Surrogate-model predictions

HfO2, Y_Hf bound to a nearest-neighbour Hf vacancy, q = -5, polar orthorhombic; ML-r2SCAN; migration barrier: 2.86 eV
Al2O3 in C2/m, Nb substituting Al and migrating via a Al vacancy [-1], θ-phase; ML-r2SCAN; migration energy: 2.82 eV
zinc-blende ZnS, Se(i)^+2; estimated HSE06; hopping barrier for long-range diffusion: 1.09 eV
bulk 2H-WS2, +1 state of the Ta interstitial; ML-predicted r2SCAN; rate-limiting migration barrier: 1.47 eV